Surrogate-model predictions

At the ML-r2SCAN+rVV10 level, MAX-phase Zr2InN(0001) on a fluorite-type PtIn2(111) substrate shows a work of separation of 2.93 J/m².